Calculated results with some random noise added

zircon-type HfSiO4, Ti–vacancy complex (Ti_{Hf}–V_{Si})
functional: approximate HSE06 hybrid DFT
remark: Ti_Hf–v_Si(-4) may not be converged; Ti_Hf–v_Si can rearrange into a lower defect
transition level above valence band (-3/-4): 3.11 eV

Si, N–Zn complex (N_{Si}–Zn_{Si})
functional: approximate HSE06 hybrid DFT
remark: at or just beyond a band edge in HSE06
transition level above valence band (+1/0): 0.31 eV

monoclinic HfO2, C–Mg complex (C_{O}–Mg_{Hf})
functional: approximate HSE06 hybrid DFT
remark: the host may rearrange around C_O–Mg_Hf(+4); C_O–Mg_Hf(+4) may not be converged
transition level above valence band (+4/+2): 2.48 eV

CdTe, Ag–P complex (Ag_{Cd}–P_{Te})
functional: approximate HSE06 hybrid DFT
transition level above valence band (-1/-2): 0.73 eV

α-Al2O3, Ca–Cl complex (Ca_{Al}–Cl_{O})
functional: approximate HSE06 hybrid DFT
transition level above valence band (+1/0): 0.62 eV

AlN, Hf–O complex (Hf_{Al}–O_{N})
functional: approximate HSE06 hybrid DFT
transition level above valence band (-1/-2): 5.22 eV

4H-SiC, Sc–Si complex (Sc_{Si}–Si_{C})
functional: approximate HSE06 hybrid DFT
remark: Sc_Si–Si_C(+4) may not be converged
transition level above valence band (+4/+3): -0.03 eV

wurtzite ZnO (space group P63mc), N on O's site next to S on O's site
functional: approximate HSE06 hybrid DFT
remark: N_O–S_O can rearrange into a lower defect
transition level above valence band (+2/+1): 0.38 eV